Estimated by a model fitted to DFT

Q: What does surrogate r²SCAN+rVV10 give for barium stannate (100) [Pm-3m] on top of strontium zirconate (010) [Pnma]?
A: The work per unit area to separate the interface into two free surfaces is 3.1 J/m².